# Values estimated by a neural network for real and hypothetical materials (not calculations)

With an ML model of the study of a defect (r²SCAN+rVV10, against HSE06's band edges), we obtain for a H interstitial defect in NdSI in R-3m, No. 166 (remark: further charges may be stable) a ΔEf of the defect at midgap under optimal growth conditions for its formation of 1.70 eV.

Calculations on a Hf5Ga3 contact to GaN(10-10) with ML-r²SCAN with HSE06 band edges (remark: this method failed a lab check) yield an electron Schottky barrier of 0.65 eV.

With ML-r²SCAN, over all directions, we obtain for AlSiSe3 in P-31m, No. 162 an electron band mass of 0.247 m0.

With ML-HSE06, we obtain for Ba3SrC2O6F4 in P41 a high-frequency dielectric constant of 2.58.

With ML-r²SCAN+rVV10 with HSE06 band edges, we obtain for the WSi2(110)–1L MoSSe (S side down) interface (remark: this method failed a lab check) an electron Schottky barrier of 0.44 eV.

Calculations on cubic CeO2(110)/TiO2(100) [P42/mnm] with ML-r²SCAN+rVV10 with HSE06 band edges yield a valence band lineup (CeO2 measured from TiO2) of 0.46 eV.

Calculations on a substitutional Tm impurity at the W site in Bi2WO6 in Pca21, No. 29 with ML-r²SCAN with HSE06 band edges (remark: further charges may be stable; 4f levels left out) yield a (0/-1) charge transition level above the VBM of 0.67 eV.

With ML-r²SCAN+rVV10, we obtain for the Ga(010)–1L ZrS3 interface an unrelaxed work of separation W_sep of 0.88 J/m2.